Approximate values: calculated results with some random noise added.

At the approximate r2SCAN+rVV10 with HSE06 band edges level, the valence band offset ΔEv (positive if lower in Mo₀.₂₅W₀.₇₅S₂) for a MoₓW₁₋ₓS₂ (x = 0.25)/PtTeS heterobilayer (remark: this method failed a lab check: barrier for holes) is -0.61 eV.
For reference, the approximate r2SCAN+rVV10 with HSE06 band edges valence band offset ΔEv (positive if lower in PtS₂) for a platinum disulfide/platinum diselenide heterobilayer (remark: this method failed a lab check: barrier for holes) is about 1.1 eV.
If you need the valence band offset ΔEv (positive if lower in GaSe) for GaSe on HfSeS (remark: this method failed a lab check: barrier for holes), approximate r2SCAN+rVV10 with HSE06 band edges gives 0.38 eV.
The valence band offset ΔEv (positive if lower in WTeSe) obtained with approximate r2SCAN+rVV10 with HSE06 band edges for a WTeSe/PtSTe heterobilayer (remark: this method failed a lab check: barrier for holes) is 0.07 eV.
Here the valence band offset ΔEv (positive if lower in Mo₀.₅W₀.₅Se₂) for a MoₓW₁₋ₓSe₂ (x = 0.5)/MoSSe heterobilayer (remark: this method failed a lab check: barrier for holes) is given by approximate r2SCAN+rVV10 with HSE06 band edges as -0.54 eV.
We consider a bismuth oxychloride/gallium selenide heterobilayer (remark: this method failed a lab check: barrier for holes), for which the approximate r2SCAN+rVV10 with HSE06 band edges valence band offset ΔEv (positive if lower in BiOCl) is 1.4 eV.
Within the approximate r2SCAN+rVV10 with HSE06 band edges approximation, the valence band offset ΔEv (positive if lower in InOCl) for an indium oxychloride/boron nitride heterobilayer (remark: this method failed a lab check: barrier for holes) takes the value 2.45 eV.
The short answer is that the approximate r2SCAN+rVV10 with HSE06 band edges valence band offset ΔEv (positive if lower in BiOBr) for a bismuth oxybromide/In2Se3-tet heterobilayer (remark: this method failed a lab check: barrier for holes) is 2.46 eV.
